amorphous Ca59Ge41 oxide | ML-r²SCAN+rVV10 (remark: a learned potential made the glass) | modulus of elasticity in tension 70 GPa
amorphous Hf64Al22Y14 oxynitride with 80% N | ML-r²SCAN+rVV10 (remark: a learned potential made the glass) | modulus of elasticity in tension 161 GPa
zirconium-titanium-boron metallic glass (66 at.% Zr, 11 at.% Ti and 23 at.% B) | ML-DFT-r2SCAN (remark: a learned potential made the glass; the modulus is about 15% above a fully relaxed glass's) | modulus of elasticity in tension 95 GPa
amorphous La47Al42Ta11 oxide | ML-r²SCAN+rVV10 (remark: a learned potential made the glass) | modulus of elasticity in tension 94 GPa
a-Si:H (52 at.% H, ρ = 2.156 g/cm³) | ML-r²SCAN+rVV10 (remark: a learned potential made the glass) | modulus of elasticity in tension 82 GPa
a-Si0.096B0.723N0.181:H (17 at.% H, ρ = 2.339 g/cm³) | ML-r²SCAN+rVV10 (remark: a learned potential made the glass) | modulus of elasticity in tension 251 GPa
a-Hf15Zr9Nb8O68 | ML-r²SCAN+rVV10 (remark: a learned potential made the glass) | modulus of elasticity in tension 127 GPa
amorphous silicon-nitrogen-oxygen (64 at.% Si, 30 at.% N and 6 at.% O, ρ = 2.537 g/cm³) | ML-r²SCAN+rVV10 (remark: a learned potential made the glass) | modulus of elasticity in tension 151 GPa
amorphous Hf76Te24 oxide | ML-r²SCAN+rVV10 (remark: a learned potential made the glass) | modulus of elasticity in tension 109 GPa
amorphous Si50La35Sr15 oxide | ML-r²SCAN+rVV10 (remark: a learned potential made the glass) | modulus of elasticity in tension 72 GPa
a-Te26.1Li6.8W2.9O64.2 | ML-r²SCAN+rVV10 (remark: a learned potential made the glass) | modulus of elasticity in tension 46.5 GPa
amorphous Hf87Ta13 oxynitride with 41% N | ML-r²SCAN+rVV10 (remark: a learned potential made the glass) | modulus of elasticity in tension 164 GPa
a-Si24.8Ti4.3Ca3.5Mg2.8O64.5 | ML-r²SCAN+rVV10 (remark: a learned potential made the glass) | modulus of elasticity in tension 69 GPa
amorphous Si72Ti21Ba7 oxynitride with 15% N | ML-r²SCAN+rVV10 (remark: a learned potential made the glass) | modulus of elasticity in tension 82 GPa
amorphous Al66Ta22Si12 oxide | ML-r²SCAN+rVV10 (remark: a learned potential made the glass) | modulus of elasticity in tension 125 GPa
a-Zr24.3La10.9O64.9 | ML-r²SCAN+rVV10 (remark: a learned potential made the glass) | modulus of elasticity in tension 116 GPa